- amorphous As39Ge12Hf8S41: ML-r2SCAN+D3 (remark: a learned potential made the glass) form. energy -0.23 eV per atom
- Al₀.₆₈Si₀.₃₂O₀.₈₈N₀.₅₂ glass: ML-r2SCAN meta-GGA (remark: a learned potential made the glass) form. energy -2.30 eV per atom
- Se₄₂Sb₂₈Ga₂₂Si₈ glass: ML-r2SCAN+D3 (remark: a learned potential made the glass) form. energy -0.28 eV per atom
- amorphous Ge69Y31 oxynitride with 19% N: ML-r2SCAN meta-GGA (remark: a learned potential made the glass) form. energy -2.26 eV per atom
- amorphous Si47Al44Ti9 oxide: ML-r2SCAN meta-GGA (remark: a learned potential made the glass) form. energy -3.01 eV per atom
- La₂O₃-doped SiO₂ glass (2 mol% La₂O₃): ML-r2SCAN meta-GGA (remark: a learned potential made the glass) form. energy -2.95 eV per atom
- amorphous Ge35Si25Se40: ML-r2SCAN+D3 (remark: a learned potential made the glass) form. energy -0.10 eV per atom
- amorphous As74Al26 oxide: ML-r2SCAN meta-GGA (remark: a learned potential made the glass) form. energy -2.18 eV per atom